ML-HSE06, of the electrons alone, at long wavelengths gives Li3RhZr2Ta2O12 (Pn-3) an index of refraction of 2.15.

ML-HSE06 predicts that Ca4Bi2Se (I-42d) has an index of refraction of 3.08.

ML-r²SCAN, of the electrons alone, at long wavelengths gives Na12SiSn2Te12 (C2/m) an index of refraction of 2.36.

ML-r²SCANh, of the electrons alone, at long wavelengths gives Mn3Fe3(PO4)4 (I-42m) an index of refraction of 1.77.

ML-HSE06 gives KNb2Tl3F12 (potassium niobium thallium fluoride) (P1) an index of refraction of 1.636.

ML-HSE06 predicts that KZn3InS5 (potassium zinc indium sulfide) (P1) has an index of refraction of 2.15.

ML-r²SCAN and HSE06 gives SrHfTi2O7 (strontium hafnium titanium oxide) (I-4m2) an index of refraction of 2.14.

ML-r²SCAN and r²SCAN+rVV10 predicts that MgAl2Te3S (P1) has an index of refraction of 2.43.

ML-HSE06 gives SrCa2P2 (strontium calcium phosphide) (P-3m1) an index of refraction of 2.42.

ML-r²SCAN, of the electrons alone, at long wavelengths predicts that K2SrGeO4 (I-4) has an index of refraction of 1.645.

ML-HSE06 predicts that NaYb2Cl5 (sodium ytterbium chloride) (C2/c) has an index of refraction of 1.77.

ML-r²SCAN gives monazite-type PbSeO4 an index of refraction of 1.96.

ML-r²SCAN gives RbLiF2 (rubidium lithium fluoride) (C2/c) an index of refraction of 1.409.

ML-HSE06 gives YAgO2 (yttrium silver oxide) (R-3m) an index of refraction of 2.05.

ML-HSE06 predicts that BaSrBeO3 (barium strontium beryllium oxide) (P2_1/c) has an index of refraction of 1.83.

ML-r²SCAN and r²SCAN+rVV10 gives MgCl2 (magnesium chloride) (Pnnm) an index of refraction of 1.68.

ML-HSE06 gives MnZn4Co7F24 (F-43m) an index of refraction of 1.556.

ML-HSE06 predicts that AgYW2O8 (silver yttrium tungsten oxide) (P-4m2) has an index of refraction of 2.02.

ML-r²SCAN, of the electrons alone, at long wavelengths predicts that InSc2CoO6 (indium scandium cobalt oxide) (C2/c) has an index of refraction of 2.28.

ML-r²SCAN and HSE06 predicts that Y3NiAlS7 (P63) has an index of refraction of 2.49.

ML-HSE06 gives Zr2MnTeS8 (C2/m) an index of refraction of 3.25.

ML-HSE06 predicts that Cs6BiAu2Cl5O (Pnma) has an index of refraction of 1.79.

ML-r²SCAN gives LiTaWO6 (lithium tantalum tungsten oxide) (R3) an index of refraction of 2.24.

ML-HSE06 gives ZrRuO4 (zirconium ruthenium oxide) (I4_1/a) an index of refraction of 2.62.